{"formula": "LiMgH3 (lithium magnesium hydride)", "sg": "Pm-3m", "xc": "ML-r2SCAN meta-GGA", "bulk/shear modulus ratio": 1.100}
{"formula": "CsCrP2Se3S4", "sg": "C2", "xc": "ML-r²SCAN+rVV10", "energy separation between the two highest valence bands [eV]": 0.034}
{"formula": "AsTeCl", "sg": "P3c1", "xc": "ML-r²SCAN+rVV10", "elastic stiffness C33 [GPa]": 21}
{"formula": "SrMn3O6 (strontium manganese oxide)", "sg": "P21/c", "xc": "ML-r²SCAN+U", "Curie–Weiss temperature [K]": -46}